# Machine-learning estimates for materials that may not exist

Calculations on Sc2SnSbO (P4/mmm) with ML-r²SCAN yield a characteristic Debye temperature Θ of 264 K. With ML-r²SCAN, we obtain for Zn3InPdAu6 (P-6m2) a characteristic Debye temperature Θ of 167 K. With ML-r²SCAN, we obtain for Pt5MnGa4 (P4/mmm) a characteristic Debye temperature Θ of 225 K. With ML-r²SCAN, we obtain for SrNiZrSe3 (Cmcm) a characteristic Debye temperature Θ of 279 K. Calculations on Mg2NiGa2 (C2/m) with ML-r²SCAN yield a characteristic Debye temperature Θ of 308 K. Calculations on Sc2AuRh3 (P63/mmc) with ML-r²SCAN yield a characteristic Debye temperature Θ of 310 K. Calculations on CuNiO2 (I41/amd) with ML-r2SCAN+U yield a characteristic Debye temperature Θ of 533 K. With ML-r²SCAN, we obtain for La5Ga5Cu2Ge10Pd3 (P3m1) a characteristic Debye temperature Θ of 284 K. Calculations on KV(SN4)2 (C2/m) with ML-r2SCAN+U yield a characteristic Debye temperature Θ of 358 K. Calculations on V2Ga3 (C2/m) with ML-r²SCAN yield a characteristic Debye temperature Θ of 436 K. With ML-r²SCAN, we obtain for TaTi35V12Ga3Rh15 (P4/nmm) a characteristic Debye temperature Θ of 435 K. With ML-r²SCAN, we obtain for HfTa6Fe2 (C2/m) a characteristic Debye temperature Θ of 276 K. Calculations on KMnNbCu2Te5 (Aea2) with ML-r²SCAN yield a characteristic Debye temperature Θ of 148 K. Calculations on Pr2AgSnGeW2 (I-42m) with ML-r²SCAN yield a characteristic Debye temperature Θ of 260 K. Calculations on MgCoB4 (Cmmm) with ML-r²SCAN yield a characteristic Debye temperature Θ of 988 K. Calculations on Sc3BiO3 (C2/m) with ML-r²SCAN yield a characteristic Debye temperature Θ of 378 K.